Estimated by a model fitted to DFT

With ML-estimated r2SCAN+rVV10, we obtain for Pnma PdSi(011) on Fm-3m Rh(111) a work of separation of 3.85 J/m².
With ML-estimated r2SCAN+rVV10, we obtain for H-phase Ti2AlN(0001) on top of cubic rubidium iodide (110) (remark: this method failed a lab check: work of separation) a work of separation of 0.55 J/m².
With ML-estimated r2SCAN+rVV10, we obtain for Co2Si-type dinickel germanide (001) on top of β-TeO3(01-12) (remark: this method failed a lab check: work of separation) a work of separation of 3.35 J/m².
With ML-estimated r2SCAN+rVV10, we obtain for P-62m TaN(10-10) on Fm-3m ScSb(100) a work of separation of 2.43 J/m².